At the ML-r2SCAN+rVV10 level, trigonal Ba4 Fe1 La4 Pt1 Se6 [P-3m1] shows a bulk modulus B0 of 52 GPa. According to ML-r2SCAN+U, cubic Al3 Ba1 Mn11 O25 U2 [Pm-3m] has an E_f of -2.6 eV per atom. According to ML-DFT (r2SCAN), tetragonal Ge2 Sc1 Zn1 [I4/mmm] has an E_f of -0.4 eV per atom. According to ML-r2SCAN+rVV10, a (011) slab of orthorhombic Au1 Hg2 Mo3 Y2 [Pmmm] has a work function φ of 3.8 eV. According to ML-DFT (r2SCAN), an isolated Zr impurity in cubic Sn [Fd-3m] has a solution energy referenced to the solute's elemental chemical potential of 1.7 eV. According to ML-HSE06+SOC, the interface of MgSSe (Se content 50%) with In0.6875Ga0.3125As0.125P0.875 on GaSb(110) (remark: this method failed a lab check) has a conduction-band offset (second layer minus the first layer) of -1.0 eV. According to ML-r2SCAN+rVV10, Nb(110) deposited on TaB(101) (remark: this method failed a lab check) has an interfacial work of separation of 4.6 J/m2. At the ML-DFT (r2SCAN) level, monoclinic Al7 Ga14 Li7 Rh11 Ti1 [P2] shows a bulk modulus B0 of 131 GPa. At the ML-r2SCAN+rVV10 level, the (001) surface of TiO2 [Pnma] shows a VBM depth below vacuum of 8.0 eV. At the ML-DFT (r2SCAN) level, a-Sc23.2Zn14.6In5.2O57.1 (remark: a learned potential made the glass) shows a static dielectric constant ε0 of 18. At the ML-DFT (r2SCAN) level, Sc3Ag3P4N2 [P1] shows an estimated Eg of 0.0 eV. According to ML-r2SCAN+rVV10, a-C:H (76 at.% C and 24 at.% H, ρ = 1.854 g/cm³) (remark: a learned potential made the glass) has an elastic modulus of 149 GPa. At the ML-hybrid DFT (HSE06) level, orthorhombic Al3 Ca1 F15 Sr2 [Imm2] shows a high-frequency relative permittivity of 2.0. At the ML-DFT (r2SCAN) level, Zr2Ni on c-BN(001) shows a γ_int of 2.6 J/m2. According to ML-DFT (r2SCAN), LaVON2 [C2/m] has a bulk modulus B0 of 149 GPa. According to ML-DFT (r2SCAN), tetragonal Bi1 In1 O2 [P4/mmm] has an E_f of -1.2 eV per atom. According to ML-r2SCAN+rVV10 with HSE06 band edges, Ti(0001) on ZnGa2O4(001) (spinel structure) has a ΦBn of 0.3 eV. According to ML-DFT (r2SCAN), a single Cu ↔ Mn site swap in cubic Cu1 Mn1 W2 [Fm-3m] (charge: 0) has an antisite pair formation energy (nearby sites) of 0.0 eV. At the ML-DFT (r2SCAN) level, amorphous SiO2/HfO2 with a mixed-oxide dipole layer (75% Y, 25% Ge) (remark: a learned potential made the glass; this method failed a lab check; the HfO2 is largely crystalline) shows a shift in threshold voltage of -0.31 V. At the ML-r2SCAN+rVV10, from the Fermi surface level, tetragonal I1 Se4 Sn5 [I4/m] shows a mean intraband plasma frequency of 3.2 eV. According to an ML model of a dielectric-dependent hybrid+SOC, LaScO3/La0.5Y0.5Al0.5Lu0.5O3 on LaScO3(001) (remark: this method failed a lab check) has a conduction-band offset (second layer minus the first layer) of 0.7 eV. At the ML-DFT (r2SCAN) level, triclinic Cu1 F8 Pd1 Zn1 [P1] shows a hole eff. mass of 11 mₑ. According to ML-hybrid DFT (HSE06), BaMnSiSe4 [P21/m] has an estimated Eg of 2.7 eV. At the ML-DFT (r2SCAN) level, a-Hf–Al–Nb–O–N (16 at.% Hf, 15.6 at.% Al, 7.4 at.% Nb, 34.7 at.% O and 26.2 at.% N) (remark: a learned potential made the glass) shows a static dielectric constant ε0 of 19. At the ML-DFT (r2SCAN) level, cubic Na1 Nb1 O6 Si1 Sr1 [F-43m] shows an E_f of -2.9 eV per atom. According to ML-DFT (r2SCAN), trigonal Ir3 Mg2 Pb1 [P-3m1] has a free-carrier plasma frequency of 5.9 eV. According to ML-r2SCAN+rVV10 with HSE06 band edges, TaON(100) [P21/c] with a LaAlO3(10-14) [R-3c] overlayer has a valence-band offset (film minus the substrate) of -1.2 eV. According to ML-BEEF-vdW, on RPBE's structures, the (101) surface of Sr3Ir8B7Te [Amm2] has a ΔE_ads of H* (DFT, BEEF-vdW) of -0.7 eV. According to ML-DFT (r2SCAN), cubic Ba2 O6 Sc1 V1 [Fm-3m] has a me* of 1.0 mₑ. At the ML-DFT (r2SCAN) level, a-Si20.5Al9Sc6.5O64.1 (remark: a learned potential made the glass) shows an energy of formation (E_form) of -3.1 eV per atom. At the ML-DFT (r2SCAN) level, amorphous Si67La33 oxynitride with 15% N (remark: a learned potential made the glass) shows a static dielectric constant ε0 of 11. According to ML-DFT (r2SCAN), NiAlB metallic glass (atomic ratio Ni:Al:B = 52:24:24) (remark: a learned potential made the glass) has a formation energy relative to the pure elements of -0.3 eV per atom.